# A fitted model's guesses for known or invented materials

TiCoSb(110) [F-43m]/NaBr(110) [Fm-3m] stack by ML-r²SCAN+rVV10 -> interface dipole 1.66 eV
Ni4GaAs (space group F-43m) by ML-r²SCAN -> permittivity at 633 nm (ε2) 21.0
YMg2Al7Ir12 (space group I4/mmm, No. 139) by ML-r²SCAN -> interband ε2 (0.75 eV) 26.6
Zr3NbNiAu4 (space group Cmmm) by ML-r²SCAN -> interband ε2 (5 eV) 9.6